Surrogate-model predictions

Fm-3m scandium antimonide (100) deposited on P-6m2 molybdenum phosphide (10-10)
functional: ML-predicted r2SCAN+rVV10
work of separation: 1.2 J/m²

C2/c niobium pentoxide (001) deposited on C2/c gadolinium niobate (110)
functional: ML-predicted r2SCAN+rVV10
work of separation: 1.2 J/m²

Pnma HfSi(001) on Fm-3m BaTe(100)
functional: ML-predicted r2SCAN+rVV10
remark: this method failed a lab check: work of separation
work of separation: 0.8 J/m²

Pnma trinickel boride (010) deposited on P63/mmc carbon(0001)
functional: ML-predicted r2SCAN+rVV10
work of separation: 1.4 J/m²

P212121 BeO2H2(011) deposited on R-3m RbNdS2(10-14)
functional: ML-predicted r2SCAN+rVV10
work of separation: 0.6 J/m²

Cmcm scandium digermanide (010) deposited on Fddd RuGa2(111)
functional: ML-predicted r2SCAN+rVV10
remark: this method failed a lab check: work of separation
work of separation: 2.4 J/m²

Fd-3m TiW(100) [bcc (100)] deposited on P4/mbm rubidium tetrafluoroaluminate (001)
functional: ML-predicted r2SCAN+rVV10
remark: this method failed a lab check: work of separation
work of separation: 0.2 J/m²

P63/mcm Sc5Si3(10-10) on P4132 Ta3Al2C(110)
functional: ML-predicted r2SCAN+rVV10
work of separation: 3.1 J/m²